Sc₃CuAg₂ (space group P4/mmm, #123); ML-r²SCAN; intraband plasma frequency 5.1 eV
a-C₅₂Ca₄₈; ML-r²SCAN (remark: a learned potential made the glass; the modulus is about 15% above a fully relaxed glass's); elastic modulus (E) 39 GPa
Sr₆As₃O (space group Cmc2₁, #36); ML-r2SCAN+rVV10 (remark: without LO-TO splitting); highest Γ-point phonon frequency 332 cm⁻¹
Mg3CdTe4 (space group P-43m), Ni on Mg's site; ML-r2SCAN+rVV10 with HSE06 band edges (remark: further charges may be stable); (0/1+) donor level above the valence band 0.3 eV
Cu₃PSe₄(110) on a PtP₂(100) substrate; ML-r2SCAN+rVV10 (remark: this method failed a lab check); work of interfacial separation 1.0 J/m2
Co₂Zn (space group I4/mmm, #139); ML-r²SCAN; bulk modulus B_0 167 GPa
P₂O₅ (space group P2₁/m, #11), oxygen vacancy hopping, ion charge: -2, path: the easiest; ML-r2SCAN+rVV10 on a learned potential's paths; migration energy 0.9 eV
Ca3SbP (space group Pnma), (100) surface, from the bulk band edges; ML-HSE; ionization energy 2.9 eV
Ga impurity in Ag at T = 900 K; ML-r²SCAN; ΔG_seg (bulk → GB) -0.2 eV
Fd-3m TiW(111) [bcc (111)] on R-3m KNdS2(10-14); ML-r2SCAN+rVV10 (remark: this method failed a lab check); work of interfacial separation 1.7 J/m2
NaSbTeS₆ (space group P3₁, #144), (112̄0) surface; ML-r²SCAN; ionization energy 5.9 eV
Na₃La₂CeTe₆ (space group C2/m, #12), sodium antisite on the cerium site; ML-r2SCAN with HSE06 band edges (remark: further charges may be stable); acceptor ionization energy (1-/0) 0.6 eV
monolayer PtS2 on Au(110); ML-r2SCAN+rVV10 with HSE06 band edges (remark: this method failed a lab check); Schottky barrier to the conduction band 0.8 eV
Ni5Ru (space group P63/mcm), (10-10) surface; ML-r²SCAN; surface energy γ 2.3 J/m2
P-3m1 CaI2(0001) on R-3c LaAlO3(11-20), fit 2; ML-r2SCAN+rVV10 with HSE06 band edges; VBO (CaI₂ relative to LaAlO₃) 0.5 eV
InₓGa₁₋ₓAs (x = 0.125)/AlₓGa₁₋ₓAs (x = 0.3125) interface, strained to InP (001); ML-HSE06 + spin-orbit coupling (remark: this method failed a lab check); CBO (Al₀.₃₁₂₅Ga₀.₆₈₇₅As relative to In₀.₁₂₅Ga₀.₈₇₅As) 0.4 eV